Machine-learning estimates, not calculations

[ML-HSE] m-hafnium(IV) oxide, Cu–N complex (Cu_{i}–N_{i}) (remark: shallow levels aren't counted): triple donor level (3+/2+) above Ev = 1.9 eV